Surrogate-model predictions for materials that may not exist (not first-principles results):

ML-r2SCAN+rVV10, without spin-orbit coupling, averaged at 300 K, over all directions run on monoclinic Gd7YNb8O32 (#5) finished: average effective mass of holes = 4.0 m₀
ML-r2SCAN+rVV10 run on monoclinic K2TlGdI4 (#8) finished: effective mass of holes = 1.84 m₀
ML-HSE06 with spin-orbit coupling where it matters, averaged at 300 K, over all directions run on trigonal BaAg2SnS4 (#152) finished: average hole effective mass (HSE06) = 0.89 m₀
ML-r2SCAN+rVV10 run on trigonal Mg3GaAgSe3O10 (#143) finished: effective mass of holes = 6.3 m₀
ML-DFT (r2SCAN) run on monoclinic Bi2SO5 (#14) finished: effective mass of holes = 1.91 m₀
ML-r2SCAN+rVV10 run on triclinic NaZn2GaS4 (#2) finished: effective mass of holes = 1.19 m₀
ML-DFT (r2SCAN) run on tetragonal Ca3Hf4Be4N10 (#140) finished: effective mass of holes = 0.98 m₀
ML-DFT (r2SCAN) run on orthorhombic Ho3B5S12 (#53) finished: effective mass of holes = 2.54 m₀
ML-r2SCAN+rVV10 run on Cs4VSe4 (P42/nmc) finished: effective mass of holes = 8.9 m₀
ML-DFT (r2SCAN) run on KCrSnS4 (Pm) finished: effective mass of holes = 1.46 m₀
ML-r2SCAN+U+rVV10 run on monoclinic Sr3VSe2F6 (#12) finished: effective mass of holes = 6.4 m₀
ML-HSE06 with spin-orbit coupling where it matters, averaged at 300 K run on Be3As2 (P42/nmc) finished: average hole effective mass (HSE06) = 0.32 m₀